cubic LuPd(110)/cubic AlAs(110)
functional: ML-r2SCAN+rVV10
remark: this method failed a lab check
work of separation: 1.80 J/m²

cubic CsH(110)/perovskite YScO$_{3}$(110)
functional: ML-r2SCAN+rVV10
remark: this method failed a lab check
work of separation: 1.12 J/m²

rock-salt MgO(100)/tetragonal Ba$_{3}$In$_{2}$O$_{6}$(001)
functional: ML-r2SCAN+rVV10
remark: this method failed a lab check
work of separation: 0.88 J/m²

tetragonal Sn(110)/orthorhombic Ru$_{4}$Si$_{3}$(001)
functional: ML-r2SCAN+rVV10
remark: this method failed a lab check
work of separation: 2.49 J/m²

tetragonal TiAlN$_{2}$(001) [rock salt (100)]/tetragonal YSi$_{2}$(103)
functional: ML-r2SCAN+rVV10
remark: this method failed a lab check
work of separation: 1.67 J/m²

monoclinic TaSb$_{2}$(001)/hexagonal NdGa$_{2}$(0001)
functional: ML-r2SCAN+rVV10
remark: this method failed a lab check
work of separation: 2.90 J/m²

tetragonal CoPt(001)/tetragonal SnO$_{2}$(110)
functional: ML-r2SCAN+rVV10
remark: this method failed a lab check
work of separation: 2.13 J/m²

trigonal Ag$_{2}$F(01$\bar{1}$1)/β-FeSi$_{2}$(110)
functional: ML-r2SCAN+rVV10
remark: this method failed a lab check
work of separation: 2.07 J/m²

fcc Cu(100)/orthorhombic As$_{2}$SO$_{6}$(001)
functional: ML-r2SCAN+rVV10
remark: this method failed a lab check
work of separation: 0.42 J/m²

cubic ZrN(100)/hexagonal HfB$_{2}$(11$\bar{2}$0), lattice match 4
functional: ML-r2SCAN+rVV10
remark: this method failed a lab check
work of separation: 3.12 J/m²

P-3m1 NiTe2(0001) on Cmc21 Si2N2O(110)
functional: ML-r2SCAN+rVV10
remark: this method failed a lab check
work of separation: 0.61 J/m²

tetragonal InGaP$_{2}$(100) [zincblende (110)]/orthorhombic CuTe(001)
functional: ML-r2SCAN+rVV10
remark: this method failed a lab check
work of separation: 0.31 J/m²

Fm-3m BaF2(110) on Ia-3 AgSbF6(100)
functional: ML-r2SCAN+rVV10
remark: this method failed a lab check
work of separation: 0.54 J/m²

cubic RbCl(110)/rhombohedral RbLaO$_{2}$(10$\bar{1}$4)
functional: ML-r2SCAN+rVV10
remark: this method failed a lab check
work of separation: 0.32 J/m²

β-WP$_{2}$(021)/cubic LaRu$_{2}$(110), lattice match 4
functional: ML-r2SCAN+rVV10
remark: this method failed a lab check
work of separation: 3.71 J/m²

orthorhombic ScAlN$_{2}$(110) [wurtzite (10-10)]/antiperovskite Sr$_{3}$BiN(110)
functional: ML-r2SCAN+rVV10
remark: this method failed a lab check
work of separation: 1.13 J/m²